compound; space group; system; functional; remark; result
Tl2Sc2RuSe6; C2/m; -; ML-r2SCAN+rVV10; -; average electron effective mass 1.40 mₑ
VLi₄O₅; P-1; (-121) facet, from the bulk band edges; ML-r²SCAN; -; VBM depth below vacuum 6.10 eV
Si(110) [Fd-3m]/CaMg₂Bi₂(0001) [P-3m1] heterointerface; -; -; ML-r2SCAN+rVV10 with HSE06 band edges; -; band offset VBM(film) − VBM(substrate) -0.68 eV
1L-BiOI supported on Ga(010); -; -; ML-r2SCAN+rVV10 with HSE06 band edges; this method failed a lab check; n-type SBH -0.36 eV
amorphous Al40Hf40Zn12Si8 oxynitride with 48% N; -; -; ML-r2SCAN+rVV10; a learned potential made the glass; Young's modulus 160 GPa
TaFr₃F₈; I-42m; -; ML-r²SCAN; -; enthalpy of formation -3.37 eV atom⁻¹
bismuth (Bi); R-3m; Mn as a dilute alloying solute; ML-r2SCAN+rVV10; -; solution enthalpy referenced to the pure solute element 1.04 eV
Ac₂Ba₂GeSe₃; Pmma; -; ML-r2SCAN+rVV10; -; bulk modulus B 48.3 GPa
magnesium scandium sulfide (MgSc₂S₄); Cmcm; sulfur antisite on the magnesium site (S(Mg)); ML-DD-RSH-CAM; further charges may be stable; acceptor ionization energy (1-/0) 1.58 eV
crystalline Tl on amorphous HfSiO4; -; -; ML-r²SCAN; a learned potential made the glass; rigid work of separation 0.21 J/m2
Er₅Si₃/CdTe(001); -; -; ML-r²SCAN; -; interfacial energy σ -0.52 J/m2
1L-BiOI supported on Td-WTe₂; -; -; ML-r2SCAN+rVV10 with HSE06 band edges; this method failed a lab check; n-type SBH -0.10 eV
VCo2Ga on c-BN(001); -; -; ML-r²SCAN; -; interfacial energy σ 4.58 J/m2
a-SiO₂/a-HfO₂ (oxide layer: 50% Nb + 50% La, 3.6×10¹⁴ cations/cm²); -; -; ML-r²SCAN; "a learned potential made the glass; this method failed a lab check; the HfO2 is largely crystalline"; gate threshold voltage shift -0.374 V
MnFrBr₄; P-1; -; ML-r2SCAN+U+rVV10; -; average electron effective mass 2.8 mₑ
La₈Te; P-62m; (10-10) facet; ML-r²SCAN; -; vacuum work function 2.91 eV
Ag₅Li₃Na₂O₅; Fd-3m; -; ML-r²SCAN; -; effective hole mass 2.58 mₑ
lutetium niobate (LuNbO₄); I4₁/a; interstitial hydrogen atom (Hᵢ); ML-DD-RSH-CAM; further charges may be stable; donor level (0/1+) above Ev 4.64 eV
MgBiKSe₃; P2₁/m; (101) facet; ML-RPBE; -; H adsorption energy (RPBE) 1.02 eV
crystalline Mo₃VN₄ on an a-Al₂O₃ substrate, with 7 O/nm² at the interface; -; -; ML-r²SCAN; a learned potential made the glass; rigid work of separation 2.70 J/m2
TiGe6(BH4)4F24; R3; -; ML-r2SCAN+rVV10; -; predicted VBM–CBM gap 3.92 eV
ZnNi₆Zr₂; C2/m; (100) facet; ML-RPBE; -; N adsorption energy (RPBE) -0.69 eV
Cd(0001) on a BeAl₂O₄(101) substrate; -; -; ML-r2SCAN+rVV10; this method failed a lab check; work of separation W_sep 0.67 J/m2
Li₂GeSiS₄; I-42m; -; ML-HSE; -; predicted VBM–CBM gap 2.56 eV